Surrogate-model predictions for materials that may not exist (not simulated directly).

Calculations on NaV(PO4)F (P-1) with ML-r2SCAN+U and HSE06 yield an ionic part of the relative permittivity of 6.